Task: estimate the ML-r2SCAN with HSE06 band edges result for TaAl3 on top of N-terminated diamond(111) (remark: this method failed a lab check).
Answer: electron barrier 1.53 eV

Q: What does ML-r2SCAN with HSE06 band edges give for YNi on top of Si(100) (remark: this method failed a lab check)?
A: The electron barrier is 0.25 eV.

Task: estimate the ML-r2SCAN with HSE06 band edges result for YIr on top of ZnO(0001) (remark: this method failed a lab check).
Answer: electron barrier -0.54 eV

Q: What does ML-r2SCAN with HSE06 band edges give for YGa6 on top of O-terminated diamond(110) (remark: this method failed a lab check)?
A: The electron barrier is 3.88 eV.

Task: estimate the ML-r2SCAN with HSE06 band edges result for Re on α-Ga2O3(0001) (remark: this method failed a lab check).
Answer: electron barrier 0.83 eV

Task: estimate the ML-r2SCAN with HSE06 band edges result for TiOs on top of InP(110) (remark: this method failed a lab check).
Answer: electron barrier 0.23 eV

Q: What does ML-r2SCAN with HSE06 band edges give for Ti3AlC2 on CdTe(110) (remark: this method failed a lab check)?
A: The electron barrier is 0.01 eV.

Q: What does ML-r2SCAN with HSE06 band edges give for PdCu on top of diamond(100) (remark: this method failed a lab check)?
A: The electron barrier is 4.31 eV.

Q: What does ML-r2SCAN with HSE06 band edges give for TaB on top of GaP(100) (remark: this method failed a lab check)?
A: The electron barrier is 1.12 eV.

Task: estimate the ML-r2SCAN with HSE06 band edges result for La2Sn5 on Si(111) (remark: this method failed a lab check).
Answer: electron barrier 0.48 eV

Q: What does ML-r2SCAN with HSE06 band edges give for Zr3Si2 on top of GaN(10-10) (remark: this method failed a lab check)?
A: The electron barrier is 0.77 eV.

Task: estimate the ML-r2SCAN with HSE06 band edges result for Os on top of SiGe(100) (remark: this method failed a lab check).
Answer: electron barrier 0.66 eV